- Pd(111) on MgO(110) (rock salt structure): ML-r2SCAN+rVV10 with HSE06 band edges n-SBH 3.62 eV
- Os(0001) on B2O3(01−11) (trigonal boria structure): ML-r2SCAN+rVV10 with HSE06 band edges n-SBH 3.66 eV
- film of CuZn (110) on corundum-type In2O3 (0001): ML-r2SCAN+rVV10 with HSE06 band edges n-SBH -0.27 eV
- film of Co (0001) on SrO (110): ML-r2SCAN+rVV10 with HSE06 band edges n-SBH 1.56 eV
- film of Ru (0001) on YTaO4 (010): ML-r2SCAN+rVV10 with HSE06 band edges n-SBH 1.28 eV
- film of Mo (110) on Li2O (110): ML-r2SCAN+rVV10 with HSE06 band edges n-SBH 2.91 eV
- film of NiAl (110) on Sr-terminated SrSnO3 (010): ML-r2SCAN+rVV10 with HSE06 band edges n-SBH 0.04 eV
- Ce(001) on ZnTiO3(0001) (ilmenite structure): ML-r2SCAN+rVV10 with HSE06 band edges n-SBH 0.69 eV